Crystal  Theory  Remark  Result
PbTiO3/Ba0.5Sr0.5ZrO3 on KNbO3(001)  an ML model of a dielectric-dependent hybrid+SOC  this method failed a lab check  CBM of Ba₀.₅Sr₀.₅ZrO₃ relative to PbTiO₃ 1.7 eV
β-(Al₀.₆₂₅Ga₀.₃₇₅)₂O₃/β-Al₀.₅In₀.₅GaO₃ heterostructure (substrate: β-Ga₂O₃(010))  an ML model of a dielectric-dependent hybrid+SOC  this method failed a lab check  CBM of β-Al₀.₅In₀.₅GaO₃ relative to β-Al₁.₂₅Ga₀.₇₅O₃ -1.4 eV
β-Al1.25Ga0.75O3/β-Al0.75Ga1.25O3 on β-Ga2O3(001)  an ML model of a dielectric-dependent hybrid+SOC  this method failed a lab check  CBM of β-Al₀.₇₅Ga₁.₂₅O₃ relative to β-Al₁.₂₅Ga₀.₇₅O₃ -0.5 eV
NaSbO₃/CaHfO₃ heterostructure (substrate: SrTiO₃(001))  an ML model of a dielectric-dependent hybrid+SOC  this method failed a lab check  CBM of CaHfO₃ relative to NaSbO₃ 3.9 eV
SrSnO₃/La₀.₅Y₀.₅ScO₃ heterostructure (substrate: SrZr₀.₅Hf₀.₅O₃(001))  an ML model of a dielectric-dependent hybrid+SOC  this method failed a lab check  CBM of La₀.₅Y₀.₅ScO₃ relative to SrSnO₃ 2.7 eV
KTaO₃/LaSc₀.₇₅In₀.₂₅O₃ heterostructure (substrate: YLuO₃(001))  an ML model of a dielectric-dependent hybrid+SOC  this method failed a lab check  CBM of LaSc₀.₇₅In₀.₂₅O₃ relative to KTaO₃ 2.8 eV
β-(Al₀.₇₅In₀.₂₅)₂O₃/β-(Al₀.₇₅Ga₀.₂₅)₂O₃ heterostructure (substrate: β-Al₀.₇₅Ga₁.₂₅O₃(010))  an ML model of a dielectric-dependent hybrid+SOC  this method failed a lab check  CBM of β-Al₁.₅Ga₀.₅O₃ relative to β-Al₁.₅In₀.₅O₃ 0.8 eV
BaHf₀.₇₅Sn₀.₂₅O₃/Sr₀.₅Pb₀.₅HfO₃ heterostructure (substrate: PbSnO₃(001))  an ML model of a dielectric-dependent hybrid+SOC  this method failed a lab check  CBM of Sr₀.₅Pb₀.₅HfO₃ relative to BaHf₀.₇₅Sn₀.₂₅O₃ -0.8 eV
β-AlGaO₃/β-Al₀.₅In₀.₂₅Ga₁.₂₅O₃ heterostructure (substrate: β-Al₀.₇₅In₀.₂₅GaO₃(010))  an ML model of a dielectric-dependent hybrid+SOC  this method failed a lab check  CBM of β-Al₀.₅In₀.₂₅Ga₁.₂₅O₃ relative to β-AlGaO₃ -0.9 eV
LaGaO₃/KTa₀.₂₅Nb₀.₇₅O₃ heterostructure (substrate: KNbO₃(001))  an ML model of a dielectric-dependent hybrid+SOC  this method failed a lab check  CBM of KTa₀.₂₅Nb₀.₇₅O₃ relative to LaGaO₃ -2.4 eV
β-Al₀.₅In₀.₂₅Ga₁.₂₅O₃/β-(Al₀.₆₂₅Ga₀.₃₇₅)₂O₃ heterostructure (substrate: β-Al₁.₂₅In₀.₅Ga₀.₂₅O₃(010))  an ML model of a dielectric-dependent hybrid+SOC  this method failed a lab check  CBM of β-Al₁.₂₅Ga₀.₇₅O₃ relative to β-Al₀.₅In₀.₂₅Ga₁.₂₅O₃ 1.0 eV
β-AlGaO₃/β-Al₀.₇₅In₀.₂₅GaO₃ heterostructure (substrate: β-AlIn₀.₂₅Ga₀.₇₅O₃(2̄01))  an ML model of a dielectric-dependent hybrid+SOC  this method failed a lab check  CBM of β-Al₀.₇₅In₀.₂₅GaO₃ relative to β-AlGaO₃ -0.3 eV
β-(Al₀.₃₇₅Ga₀.₆₂₅)₂O₃/β-(Al₀.₇₅Ga₀.₂₅)₂O₃ heterostructure (substrate: β-Al₀.₂₅Ga₁.₇₅O₃(2̄01))  an ML model of a dielectric-dependent hybrid+SOC  this method failed a lab check  CBM of β-Al₁.₅Ga₀.₅O₃ relative to β-Al₀.₇₅Ga₁.₂₅O₃ 0.6 eV
La0.5Y0.5GaO3/NaTaO3 on CaTiO3(001)  an ML model of a dielectric-dependent hybrid+SOC  this method failed a lab check  CBM of NaTaO₃ relative to La₀.₅Y₀.₅GaO₃ -1.9 eV
BaTi₀.₅Ge₀.₅O₃/LaScO₃ heterostructure (substrate: NdScO₃(001))  an ML model of a dielectric-dependent hybrid+SOC  this method failed a lab check  CBM of LaScO₃ relative to BaTi₀.₅Ge₀.₅O₃ 2.0 eV
LaAl₀.₂₅Sc₀.₇₅O₃/PbSnO₃ heterostructure (substrate: BaTiO₃(001))  an ML model of a dielectric-dependent hybrid+SOC  this method failed a lab check  CBM of PbSnO₃ relative to LaAl₀.₂₅Sc₀.₇₅O₃ -2.6 eV
Ba₀.₅Sr₀.₅HfO₃/SrZr₀.₂₅Hf₀.₇₅O₃ heterostructure (substrate: PbSnO₃(001))  an ML model of a dielectric-dependent hybrid+SOC  this method failed a lab check  CBM of SrZr₀.₂₅Hf₀.₇₅O₃ relative to Ba₀.₅Sr₀.₅HfO₃ 0.2 eV
Sr₀.₅Pb₀.₅Zr₀.₇₅Hf₀.₂₅O₃/LaGa₀.₂₅Sc₀.₇₅O₃ heterostructure (substrate: Ba₀.₅Pb₀.₅TiO₃(001))  an ML model of a dielectric-dependent hybrid+SOC  this method failed a lab check  CBM of LaGa₀.₂₅Sc₀.₇₅O₃ relative to Sr₀.₅Pb₀.₅Zr₀.₇₅Hf₀.₂₅O₃ 1.6 eV
Sr₀.₅Ca₀.₅TiO₃/LaAlO₃ heterostructure (substrate: Sr₀.₅Ca₀.₅HfO₃(001))  an ML model of a dielectric-dependent hybrid+SOC  this method failed a lab check  CBM of LaAlO₃ relative to Sr₀.₅Ca₀.₅TiO₃ 1.6 eV
β-Al₁.₅In₀.₂₅Ga₀.₂₅O₃/β-Al₀.₇₅In₀.₂₅GaO₃ heterostructure (substrate: β-Ga₂O₃(001))  an ML model of a dielectric-dependent hybrid+SOC  this method failed a lab check  CBM of β-Al₀.₇₅In₀.₂₅GaO₃ relative to β-Al₁.₅In₀.₂₅Ga₀.₂₅O₃ -0.4 eV
SrHfO₃/Ba₀.₅Sr₀.₅ZrO₃ heterostructure (substrate: KNbO₃(001))  an ML model of a dielectric-dependent hybrid+SOC  this method failed a lab check  CBM of Ba₀.₅Sr₀.₅ZrO₃ relative to SrHfO₃ -0.8 eV
β-(In₀.₁₂₅Ga₀.₈₇₅)₂O₃/β-Al₀.₂₅In₀.₂₅Ga₁.₅O₃ heterostructure (substrate: β-Al₀.₅In₀.₂₅Ga₁.₂₅O₃(2̄01))  an ML model of a dielectric-dependent hybrid+SOC  this method failed a lab check  CBM of β-Al₀.₂₅In₀.₂₅Ga₁.₅O₃ relative to β-In₀.₂₅Ga₁.₇₅O₃ 0.1 eV
CaSnO₃/LaAl₀.₅Y₀.₅O₃ heterostructure (substrate: LSAT(001))  an ML model of a dielectric-dependent hybrid+SOC  this method failed a lab check  CBM of LaAl₀.₅Y₀.₅O₃ relative to CaSnO₃ 2.3 eV
Sr₀.₅Pb₀.₅HfO₃/CaHfO₃ heterostructure (substrate: SrZr₀.₅Hf₀.₅O₃(001))  an ML model of a dielectric-dependent hybrid+SOC  this method failed a lab check  CBM of CaHfO₃ relative to Sr₀.₅Pb₀.₅HfO₃ 1.2 eV
β-(Al₀.₂₅Ga₀.₇₅)₂O₃/β-Al₀.₅In₀.₂₅Ga₁.₂₅O₃ heterostructure (substrate: β-In₀.₂₅Ga₁.₇₅O₃(2̄01))  an ML model of a dielectric-dependent hybrid+SOC  this method failed a lab check  CBM of β-Al₀.₅In₀.₂₅Ga₁.₂₅O₃ relative to β-Al₀.₅Ga₁.₅O₃ 0.0 eV
SrZrO₃/NaTa₀.₅Sb₀.₅O₃ heterostructure (substrate: SrZr₀.₂₅Sn₀.₇₅O₃(001))  an ML model of a dielectric-dependent hybrid+SOC  this method failed a lab check  CBM of NaTa₀.₅Sb₀.₅O₃ relative to SrZrO₃ -1.2 eV
β-AlIn₀.₂₅Ga₀.₇₅O₃/β-Al₁.₅In₀.₂₅Ga₀.₂₅O₃ heterostructure (substrate: β-Al₁.₅In₀.₂₅Ga₀.₂₅O₃(2̄01))  an ML model of a dielectric-dependent hybrid+SOC  this method failed a lab check  CBM of β-Al₁.₅In₀.₂₅Ga₀.₂₅O₃ relative to β-AlIn₀.₂₅Ga₀.₇₅O₃ 0.4 eV
AgNbO₃/BiSc₀.₅Lu₀.₅O₃ heterostructure (substrate: LaScO₃(001))  an ML model of a dielectric-dependent hybrid+SOC  this method failed a lab check  CBM of BiSc₀.₅Lu₀.₅O₃ relative to AgNbO₃ 1.4 eV
β-Al₁.₂₅In₀.₅Ga₀.₂₅O₃/β-(In₀.₁₂₅Ga₀.₈₇₅)₂O₃ heterostructure (substrate: β-In₀.₂₅Ga₁.₇₅O₃(001))  an ML model of a dielectric-dependent hybrid+SOC  this method failed a lab check  CBM of β-In₀.₂₅Ga₁.₇₅O₃ relative to β-Al₁.₂₅In₀.₅Ga₀.₂₅O₃ -0.6 eV
BaZr₀.₂₅Ti₀.₇₅O₃/KNbO₃ heterostructure (substrate: Ca₀.₅Pb₀.₅HfO₃(001))  an ML model of a dielectric-dependent hybrid+SOC  this method failed a lab check  CBM of KNbO₃ relative to BaZr₀.₂₅Ti₀.₇₅O₃ -0.5 eV
SrSn₀.₂₅Ti₀.₇₅O₃/La₀.₅Bi₀.₅ScO₃ heterostructure (substrate: AgTaO₃(001))  an ML model of a dielectric-dependent hybrid+SOC  this method failed a lab check  CBM of La₀.₅Bi₀.₅ScO₃ relative to SrSn₀.₂₅Ti₀.₇₅O₃ 0.9 eV
La₀.₅Bi₀.₅AlO₃/KNbO₃ heterostructure (substrate: BaHf₀.₂₅Ge₀.₇₅O₃(001))  an ML model of a dielectric-dependent hybrid+SOC  this method failed a lab check  CBM of KNbO₃ relative to La₀.₅Bi₀.₅AlO₃ -1.5 eV